Machine-learning estimates, not calculations

With ML-estimated HSE06, we obtain for the first-neighbour pair formed by Ca substituting for Si and the C-on-O substitution in alpha-quartz SiO2 a neutral-state association energy of 4.95 eV.
With surrogate HSE06, we obtain for a complex of Mg in place of one Be atom and a Nb atom occupying a Be site in wurtzite BeO (P63mc) a binding energy (Fermi level at mid-gap) of 0.23 eV.
Calculations on the complex formed by an interstitial Li atom and an interstitial vanadium atom in bixbyite In2O3 (Ia-3) with ML-estimated HSE06 yield a binding energy E_b (positive if bound) for Li_i[+] + vanadium_i[3+] → (Li_i-vanadium_i)[4+] of -0.84 eV.
Calculations on the Fe_Hf-Ta_Hf pair in monoclinic HfO2 with estimated HSE06 yield a binding energy for E_F pinned at the conduction band's bottom of -0.25 eV.
Calculations on a complex of a V_Ga vacancy and a F_i interstitial in monoclinic Ga2O3 with ML-estimated HSE06 yield a binding energy with the Fermi level at the conduction band's bottom of -0.46 eV.
With ML-estimated HSE06, we obtain for Se replacing an O atom next to interstitial H in cubic Y2O3 (Ia-3) a charge-neutral pair binding energy of 0.55 eV.
Calculations on the Ga_W-Ti_W pair in 2H-WS2 (P63/mmc) with surrogate HSE06 yield a neutral-state association energy of 0.2 eV.
With surrogate HSE06, we obtain for the Co_C-H_i pair in C (Fd-3m) a binding energy with the Fermi level at the conduction band's bottom of -0.03 eV.